| formula | space group | method | electronic dielectric constant |
|---|---|---|---|
| K7BaSbTe3 | Immm | ML-r2SCAN and r2SCAN+rVV10 | 4.30 |
| MnIn2IO8 | Cmmm | ML-r2SCAN and HSE06 | 4.30 |